Estimates from a network trained on simulations for real and hypothetical materials (not calculations)

ML-r²SCAN and HSE06 predicts that CsSr2Cu2F11 (space group Pbcn) has a highest polar LO phonon frequency of 618 cm^-1.
ML-r²SCAN gives BiLa3O6 (space group Pca21) a highest polar LO phonon frequency of 578 cm^-1.
ML-r²SCAN gives LiAlSiO4 (space group Pnma) a highest polar LO phonon frequency of 1122 cm^-1.
ML-r²SCAN predicts that K4SrSi3O9 (space group Ama2) has a highest polar LO phonon frequency of 1079 cm^-1.